Surrogate-model predictions

formula, symmetry, case, method, remark, result
InP, -, "+2 state of the interstitial Ar atom, zinc-blende", ML-estimated HSE06, -, rate-limiting migration barrier 1.52 eV
ZnO, -, "interstitial As in the +5 charge state, wurtzite", surrogate r2SCAN, -, long-range migration barrier 2 eV
α-Al2O3, R-3c, "extra, interstitial C atom next to interstitial H", ML-predicted HSE06, -, complex binding energy for total charge -1 3.47 eV
wurtzite AlN, -, Zn_Al-Be_i complex, ML-estimated HSE06, shallow levels aren't counted, distance of the +1/-1 level below the conduction band 1.07 eV
wurtzite GaN, -, nearest-neighbour pair of N at an interstitial site and substitutional W on the Ga site, ML-predicted HSE06, shallow levels aren't counted, +2/+1 thermodynamic level (from VBM) 1.56 eV
C, Fd-3m, "vanadium migration by the interstitial mechanism, diamond-cubic, charge -1", ML-r2SCAN meta-GGA, -, migration barrier 3.12 eV
beta-Si3N4, P63/m, extra Mn atom between lattice sites paired with La substituting for Si at nearest-neighbour distance, ML-estimated HSE06, -, binding energy when E_F lies at the conduction band's bottom -0.06 eV
ZrO2, P21/c, "interstitial iron diffusion, monoclinic, charge +2", ML-estimated HSE06, -, migration barrier 3.2 eV
3C-SiC, -, Cl at a site normally held by C paired with O on the C sublattice at nearest-neighbour distance, ML-HSE06, shallow levels aren't counted, transition level above valence band (+5/+3) 0.39 eV
fluorite CaF2, -, Mg on Ca's site next to Na on Ca's site, surrogate HSE06, -, binding energy associated with Mg_Ca(0) + Na_Ca(0) → Mg_Ca–Na_Ca(0) 0.42 eV
anatase (TiO2), -, F on O's site next to Zr on Ti's site, ML-predicted HSE06, -, binding energy (positive if they attract) (F_O(+1) + Zr_Ti(0) → F_O–Zr_Ti(+1)) -0.09 eV
hexagonal lanthanum oxide, -, W incorporated on the La sublattice adjacent to interstitial vanadium, ML-estimated HSE06, -, Eb (energy released on pairing) for W_La^{0} + vanadium_i^{0} → (W_La–vanadium_i)^{0} 1.67 eV
bixbyite In2O3, -, Al on In's site next to Si on O's site, ML-estimated HSE06, -, binding energy of the pair in charge state +6 1.51 eV
rhombohedral LaAlO3, -, nearest-neighbour pair of one Zr atom in place of a host La atom and Ag substituting for La, ML-estimated HSE06, shallow levels aren't counted, +1/0 charge-state transition energy above the VBM 0.65 eV
zinc-blende ZnSe, -, Nb_Zn with a neighbouring V_Zn carrying total charge -2, ML-estimated r2SCAN, -, migration barrier 1.58 eV
ZrSiO4, "I41/amd, no. 141", interstitial vanadium paired with a substitutional yttrium impurity at the silicon site, ML-estimated HSE06, shallow levels aren't counted, ε(0/1+) − E_v 4.06 eV
beta-Ga2O3, C2/m, first-neighbour pair formed by Sc substituting for Ga and a single Ca atom replacing Ga, estimated HSE06, -, binding energy evaluated at the host's own trapped hole's level 0.15 eV
germanium, -, single In atom replacing Ge paired with Be on the Ge sublattice at nearest-neighbour distance, surrogate HSE06, shallow levels aren't counted, transition level for -2/-3 relative to the VBM 0.5 eV
SiO2, -, "Ga_i with charge -1, α-quartz", ML-r2SCAN, -, activation energy for migration 0.69 eV
"Hf0.5Zr0.5O2 in hafnia's polar orthorhombic form, with Hf and Zr in alternate (001) planes", -, Ba_Hf-H_i complex, surrogate HSE06, shallow levels aren't counted, +2/+1 level relative to the VBM 0.63 eV
MgO, -, "Te on interstitial sites with charge +2, rock-salt", ML-estimated r2SCAN, -, migration enthalpy 1.53 eV
zinc-blende GaAs, F-43m, W substituting for Ga and one In atom in place of a host Ga atom side by side, ML-estimated HSE06, -, "energy lowering upon pairing, In_Ga(0) + W_Ga(0) → In_Ga–W_Ga(0) 0.05 eV"
HfO2, P21/c, "Si migration by the interstitial mechanism, monoclinic, charge +2", ML-predicted HSE06, -, migration barrier 2.66 eV
silicon, -, W on Si's site next to interstitial O, ML-predicted HSE06, -, pair binding energy at total charge +1 0.28 eV